README: all listed values are machine-learned estimates of what the stated method would give and should not be cited as calculations or measurements. Some random noise has been added.

The table lists the ML-HSE06 pair binding strength (energy by which the neutral pair lies below its separate neutral constituents) for a single Sn atom replacing Si and vanadium occupying one Ge site in adjacent positions in the SiGe, ordered as zinc blende (the real alloy is random) lattice as about 0.7 eV.
Going by ML-r2SCAN, the energy of segregation (dopant at the optimal interface site minus dopant in the semiconductor) for a substitutional C atom at the interface of SiGe(110) with an overlayer of Ru2Si (remark: an idealized interface) should be 0.99 eV.
According to ML-HSE06, the pair stabilization energy (energy saved by combining two neutral defects into a neutral complex) for interstitial Zn next to interstitial Co in SiGe, ordered as zinc blende (the real alloy is random) equals 1.5 eV.
Turning to Si with a single Cl interstitial sitting right next to H substituting for Si, the ML-HSE06 binding energy (separated minus paired, all defects neutral) amounts to about 3.46 eV.
The short answer is that the ML-HSE06 pair binding energy (neutral charge states, negative if unbound) for Zn at an interstitial site with Li on the Ga sublattice as its nearest neighbour in zinc-blende GaAs is 3.6 eV.
Question: For TiAl(101) on CaZrO3(001) (orthorhombic perovskite structure) with 9.8 atoms of C per square nanometre where the two meet (remark: not checked against measurements), what is the work of separation (relaxed separated slabs minus the joined interface, per unit area, with the impurity on its preferred side) in ML-r2SCAN? Answer: about 1.0 J/m2.
Estimated pairing energy (isolated neutral defects minus neutral pair, positive if bound) for a complex of the Ag adatom and a single Mn adatom at nearest-neighbour separation in monolayer WS2 (ML-HSE06): 1.5 eV.
If you need the work of separation for Co(0001) on lithiophosphate-type Li3PO4(110) with C at a dose of 1.3e15 cm^-2 between them (remark: this method failed a lab check: a work of adhesion's change between two substrates), ML-r2SCAN+rVV10 gives 0.6 J/m².
ML-HSE06 puts the neutral-pair binding energy (positive when the pair is more stable than its separate neutral parts) for Cl substituting for Ge and Hf occupying one Ge site on neighbouring sites in Ge at about 2.4 eV.
Going by ML-r2SCAN, the best-site segregation energy for an extra Mn atom between lattice sites at the plane of contact between HfRh and Si(111) (remark: an idealized interface) should be -2.9 eV.
Modelling Sb at a site normally held by Cu next to substitutional Cr on the Cu site in cuprite Cu2O with ML-HSE06, one finds that the defect-pair binding energy (all species neutral, positive for attraction) is 1.9 eV.
